Neural-network predictions for possibly hypothetical materials:

Calculations on GaAs/In0.5Ga0.5As on In0.5Al0.5P(001) with ML-HSE06 with spin–orbit coupling (remark: this method failed a lab check) yield a valence-band offset (GaAs minus In0.5Ga0.5As) of -0.2 eV. With ML-r2SCAN, we obtain for monoclinic ZrPd8Ag2 (space group C2/m) an E_f of -0.3 eV/atom. Calculations on PtTe on 4H-SiC(0001) with ML-r²SCAN with HSE06 band edges (remark: this method failed a lab check) yield an n-type Schottky barrier of 1.2 eV. With ML-r²SCAN+rVV10 with HSE06 band edges, we obtain for an indium monovacancy in monoclinic AgCd2InSe4 (space group Cm) (in the growth regime where the defect forms most readily) (remark: further charges may be stable) a formation energy (E_F = E_g/2) of 1.7 eV. With ML-r²SCAN+rVV10, we obtain for a ZrC (100) contact to 1L-PtSe2 a work of adhesion W_adh for rigid separation of 0.8 J m⁻². With ML-r²SCAN+rVV10 with HSE06 band edges, we obtain for a Bi (0001) contact to 1L-GaS (remark: this method failed a lab check) an n-type Schottky barrier of 0.5 eV. Calculations on Ba5Au2In (space group I4/mcm) with ML-r2SCAN (remark: without LO-TO splitting) yield an ω_max(Γ) of 118 cm⁻¹. With ML-r²SCAN+rVV10, we obtain for Al2O3-Ga2O3-SiO2 glass (21.4 mol% SiO2 and 16.1 mol% Ga2O3, balance Al2O3) (remark: a learned potential made the glass) a Young modulus of 139 GPa. With ML-HSE06, we obtain for the orthorhombic sodium chlorate(100) surface (space group Pnma) (from the bulk band edges) an ionization energy of 8.0 eV. Calculations on cubic SrTiO3 (100)/orthorhombic RuAs2 (010) with ML-r²SCAN+rVV10 (remark: this method failed a lab check) yield a work of separation of 0.6 J m⁻². With ML-r2SCAN, we obtain for trigonal Cs3TmNb2O8 (space group P-3m1) (remark: 4f levels left out) a predicted bandgap of 5.0 eV. With ML-r²SCAN+rVV10, we obtain for Pt (001)/Hf-terminated HfB2 (0001) (aluminium diboride type) (remark: this method failed a lab check) a work of separation of 6.3 J m⁻². With ML-r2SCAN, we obtain for amorphous Al55Mo45 oxide (remark: a learned potential made the glass) a dielectric constant κ (static) of 10. Calculations on the Hf2Au/6H-SiC (000-1) interface with ML-r2SCAN yield an interfacial energy γ of 1.4 J m⁻². Calculations on the (0001) surface of La3Ag2In (space group P-3m1) with ML-r2SCAN yield an electron work function of 2.8 eV. With ML-HSE06 with spin–orbit coupling, we obtain for the Si0.6875Ge0.3125/Si0.03125Ge0.96875 interface (substrate: Si0.5Ge0.5(001)) (remark: this method failed a lab check) a conduction-band offset (Si0.03125Ge0.96875 minus Si0.6875Ge0.3125) of 0.4 eV.